Estimates, from a fitted model

Columns: ML-estimated energy gap [electron-volts]; ML-estimated room-temperature thermal conductivity [W/(m K)]; ML-estimated static dielectric constant; ML-estimated volume per atom [Å³ per atom]
Cu4SiS4 | 2.4 1.13 10 16.91
GePS | 2.1 5.7 9 22.6
AlAs0.04P0.96 | 2.4 36.0 10 20.6
LaCrGeO5 | 3.1 3.57 15 12.23
Be1.84Co0.16SiO4 (R-3, No. 148) | 5.2 10.2 6.1 9.08
Ba3B0.1Sb0.9N0.92O0.06 | 1.0 0.79 31 32.5
RbSiSbS5 | 2.5 0.87 14 26.4
Ga1.6Sb0.4Te0.3 | 0.60 11.7 24 24.2